Approximate values from a learned model (not simulated directly).

- Co15Mn9Ca3Si4(0001) slab in P3m1: ML-r2SCAN surface energy γ 1.3 J m-2
- Ta4Mn5Al in P4/mmm, (101) surface: ML-r2SCAN surface energy γ 2.8 J m-2